At the ML-r2SCAN+U and HSE06 level, BiTaO4 (I41/a) shows a static dielectric constant of 56.1.
At the ML-HSE06+D3 level, CoAsS3 (Pnma) shows a static dielectric constant of 21.8.
According to ML-r2SCAN meta-GGA, MgAlGaGeN4 (C2) has a static dielectric constant of 9.0.
According to ML-r2SCAN meta-GGA, SrCuP2O7 (Imma) has a static dielectric constant of 7.7.
According to ML-r2SCAN and r2SCAN+rVV10, Mg6Zn2Cd3Te10O (Fmm2) has a static dielectric constant of 9.1.
At the ML-r2SCAN meta-GGA level, Zr3SnO8 (I-42m) shows a static dielectric constant of 53.4.
According to ML-r2SCAN meta-GGA, ZnSnO3 (R-3) has a static dielectric constant of 13.7.
According to ML-r2SCAN meta-GGA, FrLiCdO2 (C2/m) has a static dielectric constant of 11.9.